a-Se-As-Ge (29 at.% As and 4 at.% Ge, balance Se) | ML-r2SCAN with HSE06's shift (remark: a learned potential made the glass; this method failed a lab check) | predicted Tauc gap 1.61 eV
amorphous hafnium aluminum silicon oxide (Hf0.52Al0.42Si0.06O1.79) | ML-r2SCAN with HSE06's shift (remark: a learned potential made the glass; this method failed a lab check) | predicted Tauc gap 5.75 eV
a-Nb-Ta-La-O (cation ratio Nb:Ta:La = 84:8:8) | ML-r2SCAN with HSE06's shift (remark: a learned potential made the glass; this method failed a lab check) | predicted Tauc gap 4.20 eV
a-AlLaON (34.5 at.% Al, 8.6 at.% La, 41.6 at.% O and 15.4 at.% N) | ML-r2SCAN with HSE06's shift (remark: a learned potential made the glass; this method failed a lab check) | predicted Tauc gap 4.63 eV
a-SiAlON (28.2 at.% Si, 8 at.% Al, 54.9 at.% O and 8.9 at.% N) | ML-r2SCAN with HSE06's shift (remark: a learned potential made the glass; this method failed a lab check) | predicted Tauc gap 6.13 eV
a-ZrBON (27.3 at.% Zr, 12.3 at.% B, 35 at.% O and 25.4 at.% N) | ML-r2SCAN with HSE06's shift (remark: a learned potential made the glass; this method failed a lab check) | predicted Tauc gap 3.38 eV
amorphous aluminum silicon boron oxide (Al0.45Si0.36B0.19O1.68) | ML-r2SCAN with HSE06's shift (remark: a learned potential made the glass; this method failed a lab check) | predicted Tauc gap 6.55 eV
amorphous As8Sb13Se79 | ML-r2SCAN with HSE06's shift (remark: a learned potential made the glass; this method failed a lab check) | predicted Tauc gap 1.32 eV
a-Ta-W-O (cation ratio Ta:W = 77:23) | ML-r2SCAN with HSE06's shift (remark: a learned potential made the glass; this method failed a lab check) | predicted Tauc gap 4.23 eV
a-S-Sb-Ga (32 at.% Sb and 29 at.% Ga, balance S) | ML-r2SCAN with HSE06's shift (remark: a learned potential made the glass; this method failed a lab check) | predicted Tauc gap 0.74 eV
amorphous La44Ta39Ni10Ti7 oxide | ML-r2SCAN with HSE06's shift (remark: a learned potential made the glass; this method failed a lab check) | predicted Tauc gap 4.74 eV
amorphous hafnium silicon aluminum zirconium oxide (Hf0.61Si0.23Al0.08Zr0.08O1.96) | ML-r2SCAN with HSE06's shift (remark: a learned potential made the glass; this method failed a lab check) | predicted Tauc gap 5.62 eV
amorphous zirconium tellurium aluminum oxide (Zr0.62Te0.26Al0.12O1.94) | ML-r2SCAN with HSE06's shift (remark: a learned potential made the glass; this method failed a lab check) | predicted Tauc gap 4.19 eV
amorphous Ge14P17Te54Sb15 | ML-r2SCAN with HSE06's shift (remark: a learned potential made the glass; this method failed a lab check) | predicted Tauc gap 0.55 eV
a-Sn-Hf-Te (31 at.% Hf and 31 at.% Te, balance Sn) | ML-r2SCAN with HSE06's shift (remark: a learned potential made the glass; this method failed a lab check) | predicted Tauc gap 1.30 eV
a-Te-As-Ga (34 at.% As and 5 at.% Ga, balance Te) | ML-r2SCAN with HSE06's shift (remark: a learned potential made the glass; this method failed a lab check) | predicted Tauc gap 0.70 eV